Estimated by a model fitted to DFT

* zincite (zinc oxide), La-for-Zn substitution adjacent to a Cu-for-Zn substitution: surrogate HSE06 (remark: shallow levels aren't counted) transition level above valence band (+1/0) 2.23 eV